Rough figures, taken from calculations and perturbed at random.

With exchange and correlation described by approximate r2SCAN, the diffusivity activation energy EA for vacancy-mediated Zr diffusion on the Au sublattice in Au (Fm-3m, fcc) is 1.8 eV.
Within approximate r2SCAN, the diffusivity activation energy EA for vacancy-mediated Ru diffusion on the Au sublattice in Au (Fm-3m, fcc) comes to about 1.65 eV.
According to approximate r2SCAN, the diffusivity activation energy EA for vacancy-mediated Cr diffusion on the Rh sublattice in Rh (Fm-3m, fcc) equals about 3.44 eV.
[approximate r2SCAN] The diffusivity activation energy EA for vacancy-mediated Ga diffusion on the Nb sublattice in Nb (Im-3m, bcc) is about 3.43 eV.
If approximate r2SCAN is used for Ta migration by the vacancy mechanism in Nb (Im-3m, bcc, on Nb's site, paired with a vacancy of Nb), the resulting diffusivity activation energy EA is about 3.24 eV.
